Machine-learning estimates for possibly hypothetical materials (not first-principles results)

[ML-r²SCAN] Hf3CuGe3 [C2/m], (001) surface: ΔE_Cl* (r2SCAN) = -1.97 eV
[ML-HSE06] orthorhombic perovskite HfCaS3, S-site F (F_S) (remark: further charges may be stable): transition level ε(+1/0) measured from the VBM = 2.39 eV
[ML-r2SCAN with HSE06's shift] amorphous Si–Y–O–N (31.2 at.% Si, 7.3 at.% Y, 37.5 at.% O and 24 at.% N) (remark: a learned potential made the glass; this method failed a lab check): estimated Tauc band gap = 4.94 eV
[ML-r2SCAN+rVV10 with HSE06 band edges] rhombohedral RbTmO2(0001) on a rhombohedral YOF(0001) substrate (remark: 4f levels left out): valence band offset (RbTmO2 relative to YOF) = 5.26 eV
[ML-r²SCAN] stack with a mixed oxide of lanthanum (50%) and tungsten (50%) between amorphous SiO2 and amorphous HfO2 (remark: a learned potential made the glass; this method failed a lab check; the HfO2 is largely crystalline): Vth change = -0.418 V
[ML-r2SCAN+rVV10] ScNaO2 [Cmcm]: bulk modulus K = 117 GPa
[ML-r2SCAN+rVV10] UCe2CaSr2Sb2P4 [P3m1]: shear modulus μ = 37.3 GPa
[ML-r2SCAN with HSE06's shift] amorphous La36.4Lu3.6O60 (remark: a learned potential made the glass; this method failed a lab check): estimated Tauc band gap = 4.84 eV